Estimates, from a fitted model

Table. ML-estimated Young's modulus [GPa].
cubic FeGaLa (Fm-3m, cubic): 69
Ba$_3$CoC$_3$N$_3$: 54
Zr$_{0.1}$Nb$_{0.9}$Si$_2$: 350
Pt$_3$C: 160
Mn$_2$Er$_2$SrGe$_3$: 120
cubic Ta$_{0.68}$Cr$_{0.32}$C (Fm-3m, cubic): 450
PB$_{12}$Si$_2$: 380
Zr3Mn2Al6: 190